Machine-learning estimates for possibly hypothetical materials (not simulated directly).

Calculations on sodium hexafluoroantimonate (#148) with ML-r2SCAN yield an E_coh of 3.86 eV per atom.
Calculations on Ca2SeO2Cl2 (Cmce) with ML-r2SCAN yield an E_coh of 4.49 eV per atom.
With ML-r2SCAN+rVV10, we obtain for HgMgSi2Sb4 (I-42m) an E_coh of 2.85 eV per atom.
Calculations on Sc5Ni4Hg (#123) with ML-r2SCAN yield an E_coh of 4.41 eV per atom.
With ML-r2SCAN, we obtain for Sn5Zr2 (#15) an E_coh of 4.26 eV per atom.
Calculations on Ba24Sr7CaO32 (#160) with ML-r2SCAN yield an E_coh of 5.20 eV per atom.
With ML-r2SCAN+rVV10, we obtain for LiScS2 (#176) an E_coh of 4.95 eV per atom.
With ML-r2SCAN+rVV10, we obtain for Be2Zn2CdTe5As4S4 (Pmn21) an E_coh of 3.19 eV per atom.